Estimates for ideal, clean interfaces

| Compound | Method | Remark | Work of interfacial separation [J/m2] |
|---|---|---|---|
| PbF2(111) [Fm-3m] covered by CoGa(110) [Pm-3m] | ML-predicted r2SCAN+rVV10 | this method failed a lab check: work of separation | 0.65 |
| Fm-3m TiN(100) on Pm-3m RuAl(111) | ML-predicted r2SCAN+rVV10 | - | 2.91 |
| Zr3Al3C5(0001) [P63/mmc] covered by Mo2N(101) [I41/amd] | ML-predicted r2SCAN+rVV10 | - | 3.5 |
| C(100) [Fd-3m] covered by LaS(100) [Fm-3m] | ML-predicted r2SCAN+rVV10 | this method failed a lab check: work of separation | 3.01 |